Properties predicted by machine learning (not calculations)

ML-r2SCAN+rVV10 with HSE06 band edges run on single-layer ZrS3 supported on ZrSiS (remark: this method failed a lab check) finished: n-type Schottky barrier = 0.2 eV
ML-r2SCAN+rVV10 with HSE06 band edges run on monolayer SnS on TaC(100) (remark: this method failed a lab check) finished: n-type Schottky barrier = 0.5 eV
ML-r2SCAN+rVV10 with HSE06 band edges run on single-layer SnSe supported on Sc(10-10) (remark: this method failed a lab check) finished: n-type Schottky barrier = 0.6 eV
ML-r2SCAN+rVV10 with HSE06 band edges run on single-layer SnS2 supported on Ni(111) (remark: this method failed a lab check) finished: n-type Schottky barrier = 0.3 eV
ML-r2SCAN+rVV10 with HSE06 band edges run on single-layer PdS2 supported on Au(110) (remark: this method failed a lab check) finished: n-type Schottky barrier = 0.5 eV
ML-r2SCAN+rVV10 with HSE06 band edges run on single-layer SnSe2 supported on Os(0001) (remark: this method failed a lab check) finished: n-type Schottky barrier = 0.3 eV
ML-r2SCAN+rVV10 with HSE06 band edges run on monolayer GaS on Tl(0001) (remark: this method failed a lab check) finished: n-type Schottky barrier = 0.3 eV
ML-r2SCAN+rVV10 with HSE06 band edges run on single-layer InSe supported on Pt3Sn(111) (remark: this method failed a lab check) finished: n-type Schottky barrier = 0.6 eV
ML-r2SCAN+rVV10 with HSE06 band edges run on monolayer BiOCl on In(101) (remark: this method failed a lab check) finished: n-type Schottky barrier = -0.3 eV
ML-r2SCAN+rVV10 with HSE06 band edges run on single-layer MoSi2N4 supported on PdTe2 (remark: this method failed a lab check) finished: n-type Schottky barrier = 1.1 eV
ML-r2SCAN+rVV10 with HSE06 band edges run on single-layer WSSe (S side down) supported on Tl(0001) (remark: this method failed a lab check) finished: n-type Schottky barrier = 0.2 eV
ML-r2SCAN+rVV10 with HSE06 band edges run on single-layer Bi2Te3 supported on Td-MoTe2 (remark: this method failed a lab check) finished: n-type Schottky barrier = -0.2 eV
ML-r2SCAN+rVV10 with HSE06 band edges run on monolayer Sb2Te3 on WSi2(110) (remark: this method failed a lab check) finished: n-type Schottky barrier = -0.2 eV
ML-r2SCAN+rVV10 with HSE06 band edges run on single-layer PdS2 supported on Cu(111) (remark: this method failed a lab check) finished: n-type Schottky barrier = 0.6 eV
ML-r2SCAN+rVV10 with HSE06 band edges run on single-layer GeS supported on graphite (remark: this method failed a lab check) finished: n-type Schottky barrier = 1.5 eV
ML-r2SCAN+rVV10 with HSE06 band edges run on single-layer PdSe2 supported on Pb(111) (remark: this method failed a lab check) finished: n-type Schottky barrier = 0.7 eV
ML-r2SCAN+rVV10 with HSE06 band edges run on single-layer BiOBr supported on In(001) (remark: this method failed a lab check) finished: n-type Schottky barrier = -0.4 eV
ML-r2SCAN+rVV10 with HSE06 band edges run on single-layer phosphorene supported on Pt3Sn(111) (remark: this method failed a lab check) finished: n-type Schottky barrier = 0.4 eV
ML-r2SCAN+rVV10 with HSE06 band edges run on single-layer α-In2Se3 (tetrahedral In down) supported on Os(10-10) (remark: this method failed a lab check) finished: n-type Schottky barrier = 0.2 eV
ML-r2SCAN+rVV10 with HSE06 band edges run on single-layer MoTe2 supported on Ni(111) (remark: this method failed a lab check) finished: n-type Schottky barrier = 0.7 eV
ML-r2SCAN+rVV10 with HSE06 band edges run on single-layer GaTe supported on In(001) (remark: this method failed a lab check) finished: n-type Schottky barrier = 0.5 eV
ML-r2SCAN+rVV10 with HSE06 band edges run on single-layer ZrS3 supported on AuIn2(111) (remark: this method failed a lab check) finished: n-type Schottky barrier = 0.1 eV
ML-r2SCAN+rVV10 with HSE06 band edges run on single-layer PtSe2 supported on Zr(10-10) (remark: this method failed a lab check) finished: n-type Schottky barrier = 1.7 eV
ML-r2SCAN+rVV10 with HSE06 band edges run on single-layer Sb2Te3 supported on VTe2 (remark: this method failed a lab check) finished: n-type Schottky barrier = 0.3 eV
ML-r2SCAN+rVV10 with HSE06 band edges run on monolayer WSSe (S side down) on VN(100) (remark: this method failed a lab check) finished: n-type Schottky barrier = 0.2 eV
ML-r2SCAN+rVV10 with HSE06 band edges run on single-layer SnSe supported on Co(0001) (remark: this method failed a lab check) finished: n-type Schottky barrier = 0.7 eV
ML-r2SCAN+rVV10 with HSE06 band edges run on monolayer arsenene on TaN(110) (remark: this method failed a lab check) finished: n-type Schottky barrier = 0.9 eV
ML-r2SCAN+rVV10 with HSE06 band edges run on monolayer Bi2Se3 on W(110) (remark: this method failed a lab check) finished: n-type Schottky barrier = -0.4 eV
ML-r2SCAN+rVV10 with HSE06 band edges run on single-layer ZrNCl supported on Nb(100) (remark: this method failed a lab check) finished: n-type Schottky barrier = -0.2 eV
ML-r2SCAN+rVV10 with HSE06 band edges run on monolayer TiS3 on VN(100) (remark: this method failed a lab check) finished: n-type Schottky barrier = 0.1 eV
ML-r2SCAN+rVV10 with HSE06 band edges run on monolayer BiOCl on Re(0001) (remark: this method failed a lab check) finished: n-type Schottky barrier = -0.3 eV
ML-r2SCAN+rVV10 with HSE06 band edges run on single-layer PbI2 supported on Cu(100) (remark: this method failed a lab check) finished: n-type Schottky barrier = -0.2 eV